Machine-learning estimates, not calculations

Fm-3m ScS (100)/Fm-3m NaCl (100) stack by surrogate r2SCAN+rVV10 (remark: this method failed a lab check: work of separation) → W_sep 0.2 J/m^2
Fm-3m HfB12 (100)/Cmcm YGe (001) stack by surrogate r2SCAN+rVV10 → W_sep 2.5 J/m^2
Fm-3m Rh (100)/Imma BaAg2 (112) stack by surrogate r2SCAN+rVV10 → W_sep 2.9 J/m^2
R-3m KErS2 (0001)/R-3m KBiS2 (11-20) stack by surrogate r2SCAN+rVV10 → W_sep 0.4 J/m^2
I4/mcm Ta2B(001) on I-4 Zr3Te(100) by surrogate r2SCAN+rVV10 → W_sep 3.4 J/m^2
Fm-3m Pt (110)/Pm-3m HfRu (100) stack by surrogate r2SCAN+rVV10 → W_sep 6.3 J/m^2
C (111) (diamond type)–TiAl (101) interface by surrogate r2SCAN+rVV10 (remark: this method failed its lab check) → W_sep 2.2 J/m^2
P6/mmm SrAg5 (11-21)/P63mc ZnO (10-10) stack by surrogate r2SCAN+rVV10 (remark: this method failed a lab check: work of separation) → W_sep 1.5 J/m^2